Estimates from a network trained on simulations (not first-principles results):

compound	space group	method	slope of Eg versus pressure [meV/GPa]
Sn₂MnF₆	No. 136	ML-r2SCAN+U	-81
C22F24CuN4Se4	P-1	ML-r2SCAN+rVV10	-12
Zn₄Bi₂O₇	No. 194	ML-r2SCAN meta-GGA	-14
C4H8PdO7	P-1	ML-r2SCAN+U+rVV10	-65
Al6Ga4C5O5	P-4m2	ML-r2SCAN meta-GGA	16
CdLaAgTe2S	Cmcm	ML-r2SCAN+rVV10	-41
Na₂AgAs	No. 63	ML-r2SCAN meta-GGA	-16
Li2SnI6	P4/mnc	ML-r2SCAN+rVV10	-87